Estimates, from a fitted model

For each compound: ML-estimated band gap [eV]; ML-estimated Young's modulus [GPa]
KSrB4.75As0.25O9: 4.03 62
MoSe1.94Te0.06: 1.45 81
BiSeCl (bismuth selenide chloride): 1.52 32.3
Mg0.94Sr0.06F2: 11.84 117
Ca5Ga6S2O20: 5.46 71
ZnNb2Se2S4: 1.01 62
Zn2Sb0.9As0.1N3: 1.77 181
AlSe (aluminium monoselenide): 2.32 45.1
In0.08Sn0.92S: 1.09 45.4
Rb3CdIn3S7: 2.95 35.5
Zn0.31Hg0.69Se: 0.50 49.3
Sn0.31TePb0.69: 0.12 62
LiN(IO3)4: 3.67 37.7
YSbO3: 3.42 80
Sr3CaGe2O8: 5.22 117
AgCuSe4SnZn: 1.00 56